Estimated by a model fitted to DFT

With ML-predicted r2SCAN+rVV10, we obtain for LaSn3(111) with an YB6(111) overlayer an interface separation energy of 1.15 J m-2.
Calculations on YF3(010) with a VP(10-10) overlayer with ML-predicted r2SCAN+rVV10 (remark: this method failed a lab check: work of separation) yield an interface separation energy of 0.29 J m-2.